Cu5Tb3Y3 [P4mm]
functional: ML-DFT-r2SCAN
phonon band center: 107 1/cm